ML-DFT (r2SCAN) predicts that AlHf2Se4 (space group Im-3, #204) has an ωp of 2.77 eV.
ML-r2SCAN+rVV10 with HSE06 band edges gives the rhombohedral Sb2TeSe2(0001)/tetragonal CuInSe2(101) interface a valence band step from CuInSe2 to Sb2TeSe2 of 0.22 eV.